Within an ML model of a dielectric-dependent hybrid + SOC, the interface of β-(In0.125Ga0.875)2O3 with β-Al0.25In0.25Ga1.5O3 on a (−201) β-Al0.5Ga1.5O3 substrate (remark: this method failed a lab check) is found to have an electron barrier from the first layer into the second of 0.16 eV. Within ML-DFT (r2SCAN), Rb2KRhF6 (P21) is found to have a hole mass of 47 m_e.